Output of a DFT surrogate (not simulated directly):

According to ML-r2SCAN with HSE06 band edges, Re substituting for Mo (Re_Mo) in Ge2MoO7 (space group No. 65) (remark: further charges may be stable) has a (1+/0) defect level above the top of the valence band of 1.46 eV.